Estimates for ideal, clean interfaces

Within ML-estimated r²SCAN+rVV10, Pm-3m LaPd3(111) on Pm-3m CsAu(110) (remark: this method failed a lab check: work of separation) is found to have a work of separation W_sep of 1.15 J/m². P4/nmm TmOI(001) on F-43m ScNiBi(100) was studied in ML-estimated r²SCAN+rVV10, where its work of separation W_sep equals 0.71 J/m².